Zn2SnO4 (101) [spinel (111)] with a Zr (0001) overlayer; ML-r2SCAN+rVV10 (remark: this method failed a lab check); work of separation: 3.38 J m-2
melt-quenched amorphous AlSiON (23.8 at.% Al, 15.2 at.% Si, 50.6 at.% O and 10.4 at.% N); an ML model of a learned potential; volumetric mass density: 2.75 g/cm3